ML estimates for real and hypothetical materials (not simulated directly).

ML-r2SCAN+rVV10 predicts that a (010) slab of Mg3SeTe2 in Cmc2_1, No. 36 has an ionization potential of 6.25 eV. ML-r2SCAN meta-GGA predicts that a (111) slab of Ge16Hf7N32Zr in Pbam, No. 55 has an ionization potential of 5.24 eV. ML-r2SCAN+U predicts that a (010) slab of O6Pt2Si in Pmn2_1, No. 31 has an ionization potential of 7.37 eV. ML-r2SCAN meta-GGA predicts that a (10-12) slab of As3Lu7Se6 in P-31m, No. 162 has an ionization potential of 4.78 eV. ML-r2SCAN+rVV10 predicts that a (011) slab of AgHgInTe3 in C222_1, No. 20 has an ionization potential of 5.28 eV. ML-r2SCAN+U predicts that the (010) surface of Cu3Ge2Nb2O12 in C2/m has an ionization potential of 6.68 eV. ML-r2SCAN+U predicts that a (101) slab of C20H38N2O8 in P4/mmm, No. 123 has an ionization potential of 5.69 eV. ML-r2SCAN meta-GGA predicts that the (001) surface of CaGa4SnSi3O15 in P21/m has an ionization potential of 7.23 eV. ML-r2SCAN meta-GGA predicts that a (211) slab of Cs2Hg3Sn2 in I2_13, No. 199 has an ionization potential of 2.97 eV. ML-r2SCAN+rVV10 predicts that a (100) slab of Au32S15Se in P-43m, No. 215 has an ionization potential of 5.66 eV. ML-r2SCAN+U predicts that a (0001) slab of Ba2MnSe4Sr in P3_121, No. 152 has an ionization potential of 3.99 eV. ML-r2SCAN meta-GGA predicts that a (120) slab of C6Hf25N44Ru2 in Pbcn, No. 60 has an ionization potential of 4.35 eV. ML-r2SCAN+rVV10 gives a (010) slab of CuLaSe3Sn in P2_1/m, No. 11 an ionization potential of 4.62 eV. ML-r2SCAN+rVV10 gives a (0001) slab of GaNaO8Se2 in R-3, No. 148 an ionization potential of 7.27 eV. ML-r2SCAN meta-GGA predicts that a (411) slab of CuO6Ra2W in I4/mmm, No. 139 has an ionization potential of 4.78 eV. ML-r2SCAN meta-GGA predicts that the (101) surface of RbAgHfO3 in Cmcm has an ionization potential of 4.41 eV.